# Values estimated by a neural network (not calculations)

[ML-r²SCAN+rVV10] monoclinic ZnRa2PN in P2_1/m: estimated minimum direct band gap = 1.01 eV
[ML-r²SCAN+U] tetragonal SrCaSi2PdO7 in I4/mmm, T = 300 K: specific-heat-weighted anharmonic phonon linewidth in percent of frequency = 3.05
[ML-r2SCAN] monoclinic Cu3TiGe2 in Cm: spin polarisation at the Fermi level = 7 %
[ML-r²SCAN+U] orthorhombic NbAlBa4O8 in Cmmm: slope of Eg versus pressure = -3 meV/GPa
[ML-r2SCAN] monoclinic Ir19CoGa4Nb21Sr21 in Pm: ε2^inter(0.5 eV) = 41.5
[ML-r2SCAN] tetragonal AlY4As in P4/mcc: speed of sound (longitudinal) = 4.76 km/s
[ML-r2SCAN] Ba2Ag2F9 in Cmce: bulk modulus −V(∂P/∂V) = 47 GPa
[ML-r2SCAN] VMg2Au6 in C2/m: bulk resistivity × electron mean free path = 22.3 ×10⁻¹⁶ Ω m²